Estimates from a network trained on simulations for known or invented materials (not simulated directly).

When a (0 1 0)-oriented surface of RhSbSe [P2₁/c] is calculated with ML-r²SCAN, the IP is 5.16 eV.
We ran ML-r²SCAN on a (1 1 0)-oriented surface of Ta₅Mn₂Mo₂Al₂ intermetallic [Cmmm] and found that its work function Φ is 4.19 eV.